Rough figures, taken from calculations and perturbed at random

crystal & case & method & remark & result \\
\hline
zinc oxide ZnO & oxygen divacancy (V_O–V_O) & approximate HSE06 & v_O–v_O(+4) may not be converged & binding energy E_b (V_O•• + V_O•• -> (V_O–V_O)••••, energy released on pairing) -1.21 eV \\
Si & interstitial Co paired with a substitutional In impurity (Co_i–In_Si) & approximate HSE06 & - & binding energy E_b (Fermi level at the valence band maximum, energy released on pairing) 0.57 eV \\